Compound  Symmetry  Theory  ε0 − ε∞
triclinic In2BaGeS6  P1, no. 1  ML-r2SCAN meta-GGA  8
SrY3Ca3CeO12  R3  ML-r2SCAN+U and HSE06  12